Estimates from a network trained on simulations for possibly hypothetical materials (not first-principles results).

* LuMg2VO6(2-1-16) surface (R3): ML-r2SCAN meta-GGA E_surf 1.19 J/m2
* RuGa2 (010)/NaMgAs (001) stack: ML-r2SCAN+rVV10 with HSE06 band edges valence-band offset (film minus the substrate) 1.10 eV
* FeIn2SiSe6 (P6_3/mcm): ML-r2SCAN+rVV10 modulus of rigidity 16.1 GPa
* amorphous silicon aluminum yttrium titanium oxynitride (Si0.56Al0.32Y0.08Ti0.04O1.137N0.442): ML-r2SCAN meta-GGA (remark: a learned potential made the glass) estimated electronic gap counting tail states 2.71 eV
* body-centered cubic niobium, dilute Ba dopant: ML-r2SCAN meta-GGA enthalpy of solution from the pure element 4.02 eV
* Eu3GdV4O16 (C222): ML-r2SCAN meta-GGA (remark: without LO-TO splitting) highest phonon wavenumber at q = 0 (without LO–TO splitting) 916 cm⁻¹
* Li3Co2SbO6 (C2/m), at a temperature of 300 K: ML-r2SCAN+U monoisotopic lattice thermal conductivity 4.6 W/(m K)
* GaP0.125Sb0.875/InAs (substrate: In0.25Ga0.75As(110)): ML-HSE06 + spin-orbit coupling (remark: this method failed a lab check) valence-band offset (first layer minus the second layer) 0.55 eV
* Fm-3m TbAs(100) on P63mc AlN(11-20): ML-r2SCAN+rVV10 (remark: this method failed a lab check) work of separation W_sep 1.05 J/m2
* ScSn2/AlGaN2 (10-10) Schottky junction: ML-r2SCAN with HSE06 band edges (remark: this method failed a lab check) electron injection barrier 1.46 eV
* cubic HfO2 (110)/Cu2HgGeS4 (001): ML-r2SCAN+rVV10 (remark: this method failed a lab check) work of separation W_sep 0.85 J/m2
* C3H2F3N3S (P2_1/c), at a temperature of 300 K: ML-r2SCAN meta-GGA monoisotopic lattice thermal conductivity 1.34 W/(m K)